Task: estimate the ML-r²SCAN result for LaSbS(110) surface (space group P4/nmm).
Answer: surface energy 0.61 J/m²

Task: estimate the ML-r2SCAN with HSE06 band edges result for the Nb_Mo defect in magnesium molybdate (MgMoO4) (space group C2/m) (at the allowed chemical potentials that minimize its formation energy) (remark: further charges may be stable).
Answer: formation energy with Fermi level in mid gap 2.04 eV

Task: estimate the ML-r2SCAN+rVV10 result for a-Ge24Te26Si50 (remark: a learned potential made the glass).
Answer: formation energy 0.14 eV/atom

Task: estimate the ML-r²SCAN result for Ag2BeCl4 (space group Pnma) (remark: without LO-TO splitting).
Answer: highest zone-center phonon frequency 600 cm⁻¹

Task: estimate the ML-r²SCAN result for Si in dilute solid solution in elemental ruthenium (Ru) (space group P6_3/mmc).
Answer: heat of solution from its element -0.48 eV

Q: What does ML-r2SCAN+rVV10 give for F-43m ZnS(110) on Pm-3m BaSnO3(100) (remark: this method failed a lab check)?
A: The work of separation is 0.82 J/m².

Q: What does ML-r²SCAN give for Li2Co12Ni9Mo3Ir6 (space group Cm)?
A: The predicted band gap is 0.00 eV.

Q: What does an ML model of a learned potential give for a-Si0.69Al0.16Y0.15O1.365N0.32?
A: The density is 2.95 g/cm³.

Task: estimate the ML-r2SCAN+U and HSE06 result for the sodium chromium hafnium fluoride NaCrHf2F11 (space group P-1).
Answer: electronic permittivity 2.06

Q: What does ML-r²SCAN give for N in dilute solid solution in fcc palladium?
A: The heat of solution from its element is 1.65 eV.

Task: estimate the ML-r2SCAN+rVV10 with HSE06 band edges result for Os(0001) on TiO2(100) (rutile structure).
Answer: electron barrier 0.60 eV

Q: What does an ML model of a dielectric-dependent hybrid + SOC give for the KNbO3/K0.5Na0.5Ta0.5Nb0.5O3 interface, strained to PbZr0.25Sn0.75O3 (001) (remark: this method failed a lab check)?
A: The electron barrier from the first layer into the second is 0.29 eV.

Q: What does ML-r²SCAN give for the (111) surface of BaCa3Br8 (space group Pm-3m)?
A: The ionization potential is 7.02 eV.

Q: What does ML-DD-RSH-CAM give for the V_Br defect in aluminium tribromide (AlBr3) (space group Cmcm) (remark: further charges may be stable)?
A: The transition level above valence band (0/-1) is 4.29 eV.

Task: estimate the ML-r²SCAN result for Ga in dilute solid solution in beta-wolfram.
Answer: heat of solution from its element 0.50 eV

Task: estimate the ML-r²SCAN result for amorphous W54Ir42B4 (remark: a learned potential made the glass).
Answer: formation energy 0.07 eV/atom

Q: What does ML-r²SCAN give for Zn8CuSi2Pt2 (space group P-3m1)?
A: The bulk modulus is 115 GPa.

Q: What does ML-r2SCAN+rVV10 give for a-Al0.64Zr0.21Hf0.15O0.672N0.672 (remark: a learned potential made the glass)?
A: The density is 4.97 g/cm³.

Task: estimate the ML-r²SCAN result for the Ti-Cu-Zn-Al compound TiCuZnAl (space group F-43m).
Answer: formation energy -0.27 eV per atom

Q: What does ML-r²SCAN give for amorphous 58La2O3–42Y2O3 (mol%) (remark: a learned potential made the glass)?
A: The static dielectric constant is 22.9.

Task: estimate the ML model of a learned potential result for amorphous Tl66Ta34 oxynitride with 22% N.
Answer: density 5.81 g/cm³

Task: estimate the ML-r2SCAN+rVV10 result for C16H11N4O3Ir (space group P21).
Answer: mean electron effective mass 5.9 electron masses

Q: What does ML-r2SCAN+rVV10 with HSE06 band edges give for Fm-3m Pt(111) on P42/mnm MgH2(100) (remark: this method failed a lab check)?
A: The electron barrier is 1.99 eV.

Q: What does ML-r²SCAN give for amorphous Ga61B33P6 oxide (remark: a learned potential made the glass)?
A: The static dielectric constant is 7.9.